Estimated by a model fitted to DFT

Within surrogate HSE, the As-Ca pair (AsO–CaAl) in rhombohedral lanthanum aluminate [R-3c, no. 167] (remark: shallow levels aren't counted) is found to have an E_CBM - E(+2/+4) of 3.84 eV.
Within ML-predicted HSE, a complex of Mg on the Al site and vanadium in an interstitial position in alpha-alumina [R-3c, no. 167] is found to have an E_bind (neutral pair from neutral constituents, positive means attraction) of 6.3 eV.
Within ML-estimated HSE, the vacancy-F pair (Va_N–F_i) in wurtzite gallium nitride is found to have an E_bind (neutral pair from neutral constituents, positive means attraction) of 4.13 eV.
The N-Se pair (NO–SeO) in monoclinic zirconia [P21/c, no. 14] was studied in ML-estimated HSE (remark: shallow levels aren't counted), where its E_CBM - E(+1/+3) equals 3.52 eV.
Within estimated HSE, the Cl-Nb pair (ClO–NbMg) in MgO (magnesium oxide) [Fm-3m, no. 225] is found to have an E_bind ((Cl_O–Nb_Mg)⁰ from Cl_O⁺¹ + Nb_Mg⁰ + e⁻, positive means attraction) of 0.71 eV.
The Mg-N pair (Mg_C–N_i) in diamond (carbon) was studied in surrogate HSE (remark: shallow levels aren't counted), where its E(-1/0) - E_VBM equals 2.85 eV.
Zn-vacancy-assisted migration of Zn-site Be in ZnSe (zinc selenide) [F-43m, no. 216] (zinc-blende, 2- charge state) was studied in ML-HSE, where its migration barrier equals 1.51 eV.
The Li-Sn pair (LiSi–SnSi) in alpha-quartz silica [P3221, no. 154] was studied in surrogate HSE, where its E_bind ((Li_Si–Sn_Si)⁻² from Li_Si⁻² + Sn_Si⁰, positive means attraction) equals 0.55 eV.
Within surrogate HSE, a complex of Sc on the Be site and vanadium in an interstitial position in bromellite (beryllium oxide) is found to have an E_bind ((Sc_Be–vanadium_i)⁺² from Sc_Be⁺¹ + vanadium_i⁺¹, positive means attraction) of -0.2 eV.
Re on Ga's site next to interstitial Ga in CuAu-I ordered InGaAs2 [P-4m2] (an ordered alloy) was studied in ML-HSE, where its E_bind (neutral pair from neutral constituents, positive means attraction) equals 0.74 eV.
Ca on Al's site next to In on Al's site in wurtzite AlN [P63mc] was studied in surrogate HSE (remark: shallow levels aren't counted), where its E(0/+1) - E_VBM equals 0.49 eV.
Na on Zn's site next to P on S's site in zinc-blende ZnS [F-43m] was studied in ML-HSE (remark: shallow levels aren't counted), where its E(0/+2) - E_VBM equals 0.17 eV.